Surrogate-model predictions

According to estimated r2SCAN+rVV10, sodium tantalate (010) (orthorhombic perovskite structure) with a lanthanum(111) overlayer (remark: this method failed a lab check: a work of adhesion's change between two substrates) has a work of separation of 1.2 J/m².
According to estimated r2SCAN+rVV10, V3B2(110) (P4/mbm) on magnesium(10-10) (P63/mmc) has a work of separation of 3 J/m².